Estimates, from a fitted model

For each compound: ML-estimated ε_0; ML-estimated energy of formation [eV/atom]; ML-estimated volume per atom [Å³]; ML-estimated bulk modulus [GPa]
Ag5 F9 Ge1 | 8.3 -1.64 14.20 57
Cs1 H4 Mo1 O6 Rb1 | 6.5 -1.62 15.31 19
Br1 Li1 O3 | 6.6 -0.74 13.27 30
Ca0.8Ba0.2Co0.92Al0.16Si1.92O6 | 8.5 -2.94 11.48 120
TlBr3 | 12.1 -0.58 33.8 13
K1 S6 Te2 Tm1 (Pnma) | 14.6 -0.82 26.2 25
Lu0.6Sc0.4Fe2O4 | 19.4 -2.40 12.01 140
Ga0.89Sc0.11N | 10.9 -0.84 11.81 180
Mn2Te2S2O13 | 9.3 -1.56 13.62 44
Ca2ZnWO6 | 22.8 -2.72 11.70 150
Ba3 S9 Ta2 Zn1 | 32.1 -1.69 23.9 60
Nd1 Sc3 Se10 Sr4 | 16.9 -2.11 26.3 50
Li1 O4 Sb1 Zn1 | 10.5 -1.90 10.88 120
Ca1 Nb2 O9 Sr3 | 32.8 -3.25 13.88 120
B3 Mg4 O10 Sc1 | 8.8 -3.11 9.80 140
Ca2LaTa3O11 | 35.7 -3.35 13.30 130
Cs4 Fe1 Nd1 O8 Sb2 | 10.8 -2.00 21.6 41
Fe1 Sc2 Se4 | 14.3 -1.45 23.4 66
Cs0.1K0.9Cl | 4.87 -2.27 32.4 18
Al0.7In0.3N | 9.9 -1.14 11.74 180
As1 Co1 Ga1 O1 | 16.6 -0.98 14.88 90
Ga0.99Fe0.01HO2 | 11.6 -1.81 8.31 130
KNaSN2O4 | 5.4 -1.29 14.56 25
Ca1 O8 Re2 | 5.9 -2.03 16.53 27
Cd1 Mg1 O7 P2 | 7.9 -2.55 11.56 100
Ba0.83Sr0.17MnO3 | 32.6 -2.59 13.03 110
Ca1 Ge1 Mn2 O6 | 14.2 -2.34 11.26 130
Ca2 O7 Si2 Sr1 | 10.0 -3.41 13.64 100
Ge1 O4 Pr2 Se1 | 16.1 -2.89 16.16 100
Cl2 Fe1 O6 | 6.6 -0.37 14.75 20
Al3WF15 | 5.6 -3.35 12.00 36
K3RbGeI3Cl3 | 7.7 -1.56 36.3 13